These calculated values have been blurred a little, so none is exact

approximate HSE06 gives a single Zr atom replacing Hf adjacent to Y on the Hf sublattice in baddeleyite-type HfO2 a ε(0/-1) above the valence band maximum of 0.96 eV.